Estimated by a model fitted to DFT

[estimated r2SCAN+rVV10] hexagonal Co (0001)/Al (111) interface: interfacial work of separation = 3.63 J m-2
[estimated r2SCAN+rVV10] TaTe2 (20-1)/Ti2InN (0001) interface: interfacial work of separation = 2.03 J m-2
[estimated r2SCAN+rVV10] Ni3B (011)/TbZn (100) interface: interfacial work of separation = 4.13 J m-2
[estimated r2SCAN+rVV10] hexagonal CdSe (11-20)/Na2Se (110) interface: interfacial work of separation = 0.39 J m-2
[estimated r2SCAN+rVV10] Li (100)/CaTe (100) interface (remark: this method failed a lab check: work of separation): interfacial work of separation = 0.55 J m-2
[estimated r2SCAN+rVV10] C2/c SnNb2O6(001) on R-3 ZnGeO3(0001): interfacial work of separation = 0.79 J m-2
[estimated r2SCAN+rVV10] Fm-3m Cu(111) on Pm-3m MgPd(100): interfacial work of separation = 3.13 J m-2
[estimated r2SCAN+rVV10] P21/c Ca3WO6(001) on P21/c Pb2O3(10-1): interfacial work of separation = 1.29 J m-2
[estimated r2SCAN+rVV10] Fm-3m SrSe(100) on P4/mmm K2PdCl4(001): interfacial work of separation = 0.25 J m-2
[estimated r2SCAN+rVV10] Y4C5 (010)/IrSi (010) interface: interfacial work of separation = 3.3 J m-2
[estimated r2SCAN+rVV10] CuPd (110)/ScN (001) (rock salt type) stack (remark: this method failed its lab check): interfacial work of separation = 1.78 J m-2
[estimated r2SCAN+rVV10] Ti3AlN (110)/YbSi2 (11-21) interface: interfacial work of separation = 3.85 J m-2
[estimated r2SCAN+rVV10] ScRh3 (110)/PdSb2 (110) interface: interfacial work of separation = 3.7 J m-2
[estimated r2SCAN+rVV10] Ta2B (001)/YSe (100) interface: interfacial work of separation = 2.11 J m-2
[estimated r2SCAN+rVV10] NdCd (111)/YB12 (111) interface: interfacial work of separation = 3.75 J m-2
[estimated r2SCAN+rVV10] MnGa (001)/Sr2NI (10-11) interface (remark: this method failed a lab check: work of separation): interfacial work of separation = 0.77 J m-2